# Machine-learning estimates for possibly hypothetical materials (not calculations)

Q: What does ML-r2SCAN meta-GGA give for WMoRuRh (Pmmm)?
A: The enthalpy of formation is -0.06 eV per atom.